Crystal	Symmetry	Method	Formation energy [eV atom⁻¹]
KCd5Br11	No. 12	ML-r²SCAN+rVV10	-1.15